Estimates from a network trained on simulations (not first-principles results).

When V4Nb2Cr3 (P31m) is calculated with ML-DFT (r2SCAN) (remark: probably metallic, and in good metals electrons carry most of the heat), the κL,min is 1.03 W/mK. We ran ML-DFT (r2SCAN) on Sc8ZnFeNi2Pd4 (P-4m2, No. 115) (remark: probably metallic, and in good metals electrons carry most of the heat) and found that its κL,min is 0.84 W/mK. We ran ML-DFT (r2SCAN) on Sr2MnRh4B3 (P-4m2, No. 115) (remark: probably metallic, and in good metals electrons carry most of the heat) and found that its κL,min is 0.99 W/mK. When GeSi2 (P42/ncm, No. 138) is calculated with ML-DFT (r2SCAN), the κL,min is 1.13 W/mK. When Ru3AlC (Pm-3m, No. 221) is calculated with ML-DFT (r2SCAN) (remark: probably metallic, and in good metals electrons carry most of the heat), the κL,min is 1.64 W/mK. We ran ML-DFT (r2SCAN) on Lu6Ga15Ni2Ru7Au7 (P3, No. 143) (remark: probably metallic, and in good metals electrons carry most of the heat) and found that its κL,min is 0.728 W/mK. We ran ML-DFT (r2SCAN) on MgSb2Mo3Ir2Pt4 (Amm2, No. 38) (remark: probably metallic, and in good metals electrons carry most of the heat) and found that its κL,min is 0.791 W/mK. When Ca2ZnSnC (P21/m, No. 11) is calculated with ML-r2SCAN+rVV10 (remark: probably metallic, and in good metals electrons carry most of the heat), the κL,min is 0.692 W/mK. When Hf3Sn4PoTe4Se3S (R3m, No. 160) is calculated with ML-r2SCAN+rVV10, the κL,min is 0.369 W/mK. When CaZrCu2Si2 (P-3m1, No. 164) is calculated with ML-DFT (r2SCAN) (remark: probably metallic, and in good metals electrons carry most of the heat), the κL,min is 1.07 W/mK. We ran ML-DFT (r2SCAN) on La2RhIr3Ga4 (P-4m2) (remark: probably metallic, and in good metals electrons carry most of the heat) and found that its κL,min is 0.623 W/mK. When Ho2Ru3Si5 (P4/mnc, No. 128) is calculated with ML-DFT (r2SCAN) (remark: probably metallic, and in good metals electrons carry most of the heat), the κL,min is 1.15 W/mK. We ran ML-DFT (r2SCAN) on GaPt2Ta (P4/mmm, No. 123) (remark: probably metallic, and in good metals electrons carry most of the heat) and found that its κL,min is 0.741 W/mK. When Mg4Sc4Ti3Ir (P4/mmm, No. 123) is calculated with ML-DFT (r2SCAN) (remark: probably metallic, and in good metals electrons carry most of the heat), the κL,min is 0.824 W/mK. When Sr5MgS6 (C2/m, No. 12) is calculated with ML-DFT (r2SCAN), the κL,min is 0.742 W/mK. When Ca4ZnSe5 (I4, No. 79) is calculated with ML-r2SCAN+rVV10, the κL,min is 0.686 W/mK. When AuZn6Ga (P-6m2, No. 187) is calculated with ML-DFT (r2SCAN) (remark: probably metallic, and in good metals electrons carry most of the heat), the κL,min is 0.681 W/mK. We ran ML-DFT (r2SCAN) on Sr2CaPd7B2 (R-3m, No. 166) (remark: probably metallic, and in good metals electrons carry most of the heat) and found that its κL,min is 0.775 W/mK. When Mg4Sc3Ga3Ni2O15 (Cmmm, No. 65) is calculated with ML-r2SCAN+U, the κL,min is 1.99 W/mK. We ran ML-DFT (r2SCAN) on Zr2Mg12Ga7 (P-3, No. 147) (remark: probably metallic, and in good metals electrons carry most of the heat) and found that its κL,min is 0.816 W/mK. When AlZn15 (P-6m2) is calculated with ML-DFT (r2SCAN) (remark: probably metallic, and in good metals electrons carry most of the heat), the κL,min is 0.84 W/mK. We ran ML-DFT (r2SCAN) on CeAg2In (Fm-3m, No. 225) (remark: probably metallic, and in good metals electrons carry most of the heat) and found that its κL,min is 0.479 W/mK. When La2HfN3 (Pbcn, No. 60) is calculated with ML-DFT (r2SCAN) (remark: probably metallic, and in good metals electrons carry most of the heat), the κL,min is 0.96 W/mK. When Nb32Al8C16SeS7 (P4mm, No. 99) is calculated with ML-DFT (r2SCAN) (remark: probably metallic, and in good metals electrons carry most of the heat), the κL,min is 1.30 W/mK. We ran ML-DFT (r2SCAN) on Ca2Rh2InSn (Pmc21) (remark: probably metallic, and in good metals electrons carry most of the heat) and found that its κL,min is 0.572 W/mK. We ran ML-DFT (r2SCAN) on La2Cr2C3 (C2/m, No. 12) (remark: probably metallic, and in good metals electrons carry most of the heat) and found that its κL,min is 1.02 W/mK. When Ti9Nb2In2Ni (Im-3m, No. 229) is calculated with ML-DFT (r2SCAN) (remark: probably metallic, and in good metals electrons carry most of the heat), the κL,min is 0.90 W/mK. We ran ML-r2SCAN+U on Sr4Ru4O11 (P1, No. 1) and found that its κL,min is 1.24 W/mK. When Ga3TcB4 (P-3, No. 147) is calculated with ML-DFT (r2SCAN) (remark: probably metallic, and in good metals electrons carry most of the heat), the κL,min is 1.49 W/mK. We ran ML-DFT (r2SCAN) on ZnH2S2O8 (P21/c, No. 14) and found that its κL,min is 1.14 W/mK. We ran ML-DFT (r2SCAN) on La3V2Ga3Si2Ni3Pt8 (P4mm, No. 99) (remark: probably metallic, and in good metals electrons carry most of the heat) and found that its κL,min is 0.734 W/mK. We ran ML-DFT (r2SCAN) on LaCuSe2 (P2/m) and found that its κL,min is 0.523 W/mK.